Y2Sc4O9 (P63cm) was studied in ML-r2SCAN, where its shear modulus equals 77 GPa.